Estimates for ideal, clean interfaces

formula	functional	remark	result
orthorhombic ScGe (001) on top of cubic SrMg (100)	ML-estimated r²SCAN+rVV10	-	interface separation energy 1.6 J m-2
orthorhombic Pb$_{3}$O$_{4}$ (100) on top of cubic BeS (110)	ML-estimated r²SCAN+rVV10	-	interface separation energy 1.2 J m-2
tetragonal Sn (100) on top of rutile IrO$_{2}$ (100)	ML-estimated r²SCAN+rVV10	-	interface separation energy 2.2 J m-2
rhombohedral KYS$_{2}$ (10$\bar{1}$1) on top of orthorhombic SrCaSi (001)	ML-estimated r²SCAN+rVV10	-	interface separation energy 0.7 J m-2
monoclinic Ta$_{2}$Se$_{3}$ (10$\bar{1}$) on top of cubic LaSn$_{3}$ (110)	ML-estimated r²SCAN+rVV10	-	interface separation energy 0.9 J m-2
Ruddlesden-Popper Ca$_{3}$Ti$_{2}$O$_{7}$ (100) on top of stannite Ag$_{2}$ZnSnS$_{4}$ (001)	ML-estimated r²SCAN+rVV10	-	interface separation energy 0.9 J m-2
Ce(001) on HfO2(001) (tetragonal zirconia structure)	ML-estimated r²SCAN+rVV10	this method failed a lab check: a work of adhesion's change between two substrates	work of interfacial separation per unit area 2 J m-2
fcc Au (110) on top of trigonal TiTe$_{2}$ (0001)	ML-estimated r²SCAN+rVV10	-	interface separation energy 1 J m-2
D03 LaMg$_{3}$ (111) on top of monoclinic Ta$_{2}$Te$_{3}$ (20$\bar{1}$)	ML-estimated r²SCAN+rVV10	-	interface separation energy 1.3 J m-2
Fd-3m LiGa(111) on R-3c Fe2O3(0001)	ML-estimated r²SCAN+rVV10	this method failed a lab check: work of separation	interface separation energy 2.4 J m-2
Pm-3m CuAu3(111) on Pm-3m Ti3InN(111)	ML-estimated r²SCAN+rVV10	-	interface separation energy 3.6 J m-2
hexagonal NiSb (10$\bar{1}$1) on top of monoclinic As$_{2}$S$_{3}$ (010)	ML-estimated r²SCAN+rVV10	this method failed a lab check: work of separation	interface separation energy 1 J m-2
trigonal Li$_{2}$ZrF$_{6}$ (10$\bar{1}$0) on top of monoclinic ZnWO$_{4}$ (010)	ML-estimated r²SCAN+rVV10	-	interface separation energy 0.8 J m-2
hexagonal Zr$_{5}$Si$_{3}$ (0001) on top of tetragonal YB$_{4}$ (100)	ML-estimated r²SCAN+rVV10	-	interface separation energy 3.9 J m-2
α-MoGe$_{2}$ (001) on top of β′-TaRu (110)	ML-estimated r²SCAN+rVV10	-	interface separation energy 4.2 J m-2
rock-salt InTe (100) on top of NaCl-type LiH (100)	ML-estimated r²SCAN+rVV10	this method failed a lab check: work of separation	interface separation energy 0.4 J m-2
Pnma SrCaGe(100) on I4/mmm Ca4Sb2O(001)	ML-estimated r²SCAN+rVV10	-	interface separation energy 0.8 J m-2
orthorhombic VB (001) on top of cubic YSb (100)	ML-estimated r²SCAN+rVV10	-	interface separation energy 1.9 J m-2
A15 Nb$_{3}$Au (110) on top of cubic TiIr$_{3}$ (110)	ML-estimated r²SCAN+rVV10	-	interface separation energy 6.5 J m-2
bcc Na (111) on top of cubic TaN (100)	ML-estimated r²SCAN+rVV10	-	interface separation energy 0.6 J m-2
trigonal Sc$_{2}$C (10$\bar{1}$0) on top of orthorhombic PtSi (011)	ML-estimated r²SCAN+rVV10	-	interface separation energy 3.6 J m-2
P4/mbm Nb3Si2(110) on P-3m1 La2O3(0001)	ML-estimated r²SCAN+rVV10	this method failed a lab check: work of separation	interface separation energy 1.7 J m-2
cubic TiRu (100) on top of orthorhombic Mg$_{2}$SiO$_{4}$ (100)	ML-estimated r²SCAN+rVV10	this method failed a lab check: work of separation	interface separation energy 1.6 J m-2
hexagonal La (0001) on top of tetragonal Sr$_{2}$ZnN$_{2}$ (001)	ML-estimated r²SCAN+rVV10	this method failed a lab check: work of separation	interface separation energy 1.5 J m-2
α-Al (111) on top of α-Cr$_{2}$O$_{3}$ (0001)	ML-estimated r²SCAN+rVV10	this method failed a lab check: work of separation	interface separation energy 2.7 J m-2
I4/mmm TiAl3(001) on I-42m NiSi3P4(100)	ML-estimated r²SCAN+rVV10	this method failed a lab check: work of separation	interface separation energy 2.7 J m-2
zircon-type TaBO$_{4}$ (110) on top of orthorhombic Sr$_{2}$Si (100)	ML-estimated r²SCAN+rVV10	-	interface separation energy 1 J m-2
cubic Ti$_{2}$C (111) on top of tetragonal HfO$_{2}$ (101)	ML-estimated r²SCAN+rVV10	this method failed a lab check: work of separation	interface separation energy 3.4 J m-2
tetragonal Ta$_{2}$Si (101) on top of hexagonal GaN (10$\bar{1}$0)	ML-estimated r²SCAN+rVV10	this method failed a lab check: work of separation	interface separation energy 2.5 J m-2
P63/mmc Tm(0001) on Ibam Ti6Ge5(011)	ML-estimated r²SCAN+rVV10	-	interface separation energy 2.8 J m-2
tetragonal Cr$_{5}$B$_{3}$ (101) on top of B2 PrMg (110)	ML-estimated r²SCAN+rVV10	-	interface separation energy 3.4 J m-2
hexagonal WS$_{2}$ (0001) on top of tetragonal BiOCl (001)	ML-estimated r²SCAN+rVV10	-	interface separation energy 0.2 J m-2